Estimates, from a fitted model

The ML-estimated refractive index of SrYGaO4 is roughly 1.90.